{"formula": "Ga2O3", "sg": "C2/m, no. 12", "case": "Fe atom occupying a Ga lattice site", "xc": "ML-HSE06 hybrid DFT", "remark": "further charges may be stable", "transition level above valence band (+1/0) [eV]": 0.74}
{"formula": "Sc4Te4O", "sg": "Fd-3m", "xc": "ML-DFT (PBEsol)", "resistivity at 300 K [μΩ cm]": 118}
{"formula": "Se2Sc2O (111) surface", "sg": "P4/mmm, no. 123", "xc": "ML-r²SCAN+rVV10", "surface energy [J/m2]": 0.64}
{"formula": "LaF3", "sg": "R-3c, no. 167", "case": "vacant F site", "xc": "ML-DD-RSH-CAM", "remark": "further charges may be stable", "transition level above valence band (+1/0) [eV]": 8.68}
{"formula": "Co2Rh2Ga3Al", "sg": "Pn-3m, no. 224", "xc": "ML-r2SCAN meta-GGA", "plasma frequency [eV]": 4.27}
{"formula": "Ac2InN3", "sg": "Pnma", "xc": "ML-r2SCAN meta-GGA", "predicted band gap [eV]": 1.03}
{"formula": "film of strontium monogermanide on c-BN (001)", "xc": "ML-r²SCAN with HSE06 band edges", "remark": "this method failed a lab check", "electron barrier [eV]": 2.78}
{"formula": "titanium aluminide (101) deposited on tantalum monoboride (111)", "xc": "ML-r²SCAN+rVV10", "remark": "this method failed a lab check", "work of separation [J/m²]": 4.17}
{"formula": "CaTa2O6", "sg": "P-31m", "xc": "ML-r2SCAN meta-GGA", "remark": "without LO-TO splitting", "highest zone-center phonon [cm-1]": 759}
{"formula": "amorphous Ge17Al65S18", "xc": "ML-r²SCAN+rVV10", "remark": "a learned potential made the glass", "density [g/cm³]": 3.21}
{"formula": "InxGa1−xAs (x = 0.875)–GaAs0.1875P0.5Sb0.3125 heterointerface on In0.375Ga0.625As(001)", "xc": "ML-HSE06+SOC", "remark": "this method failed a lab check", "hole barrier from the first layer into the second [eV]": -0.06}
{"formula": "BaNa3Be4SnSb3", "sg": "Cc, no. 9", "xc": "ML-r2SCAN meta-GGA", "bulk modulus [GPa]": 40.8}